Machine-learning estimates, not calculations

- Al2O3 [R-3c], Ta migration by the vacancy mechanism, corundum, on Al's site, paired with a vacancy of Al, charge -2: ML-HSE06 migration barrier 2.69 eV
- 4H-SiC, (V_C–In_C) defect complex: ML-HSE06 Eb for In_C (q = 0) + V_C (q = +2) ⇌ (In_C–V_C) (q = +2) (energy cost of separating the pair) 2.23 eV
- o-HfO2 [Pca21, No. 29], (S_O–Al_Hf) defect complex: estimated HSE06 Eb for Al_Hf (q = -1) + S_O (q = +2) ⇌ (Al_Hf–S_O) (q = +1) (energy cost of separating the pair) 1.85 eV